Estimates, from a fitted model

For each compound: ML-estimated band gap [eV]; ML-estimated shear modulus μ [gigapascals]
KMgCO₃I [P6̄m2, #187]: 5.58 16.8
InTe₃HgAg: 0.67 13.8
Ba2AsSbS5: 1.95 17.0
K₂SnAs₁.₄Sb₀.₆S₆: 1.83 12.4
B₀.₉₅O₀.₀₅: 1.88 173
Ca₀.₀₁Eu₀.₀₅Sc₀.₉₅CuO₂: 3.85 47.8
RbAg₂AsSe₄: 1.80 10.6
NaCuSe₂: 1.05 12.5
NbO₀.₈₉N₀.₉₇S₀.₀₃ [P2₁/c, #14]: 2.07 129
Li3Ta3Ge2Bi6O22: 3.53 46.9
Cs2CoSe2(H2O)2 [Cccm]: 2.60 8.7
GaAs₀.₉₈P₀.₀₂: 1.43 46.7
Sr₂Cd₀.₉₉Mg₀.₀₁As₂: 1.17 27.0
SrCa2As2O8: 5.28 41.8
AsS₀.₉₂Se₀.₀₈I: 1.94 9.7
Cu₀.₄Ag₀.₆In₅S₈: 1.50 22.4